Estimates for ideal, clean interfaces

1. Al(111)/Nb(100) junction: ML-predicted r²SCAN+rVV10 work of separation 3.5 J/m²
2. Mg<sub>2</sub>Ge(110)/cubic C(110) junction: ML-predicted r²SCAN+rVV10 work of separation 2.63 J/m²
3. Ni(100)/ScF<sub>3</sub>(100) junction: ML-predicted r²SCAN+rVV10 (remark: this method failed a lab check: work of separation) work of separation 0.67 J/m²
4. Pm-3m VIr3(100) on P-3m1 TiTe2(0001): ML-predicted r²SCAN+rVV10 work of separation 2.1 J/m²
5. PtSi(100)/DyCl<sub>3</sub>(001) junction: ML-predicted r²SCAN+rVV10 (remark: this method failed a lab check: work of separation) work of separation 0.52 J/m²
6. TiH<sub>2</sub>(112)/Ti<sub>3</sub>AlC(100) junction: ML-predicted r²SCAN+rVV10 work of separation 3.38 J/m²
7. SiS<sub>2</sub>(100)/ZnPdF<sub>6</sub>(01-12) junction: ML-predicted r²SCAN+rVV10 work of separation 0.2 J/m²
8. NbTe<sub>4</sub>(100)/Ru(0001) junction: ML-predicted r²SCAN+rVV10 work of separation 1.8 J/m²
9. PaIr<sub>3</sub>(110)/Pt(110) junction: ML-predicted r²SCAN+rVV10 work of separation 5.68 J/m²
10. SrHCl(001)/Nb<sub>2</sub>Se<sub>9</sub>(001) junction: ML-predicted r²SCAN+rVV10 work of separation 0.27 J/m²
11. Zr<sub>3</sub>Te(110)/cubic GaN(110) junction: ML-predicted r²SCAN+rVV10 (remark: this method failed a lab check: work of separation) work of separation 3.45 J/m²
12. ScNi<sub>2</sub>(110)/Pd(110) junction: ML-predicted r²SCAN+rVV10 work of separation 4.98 J/m²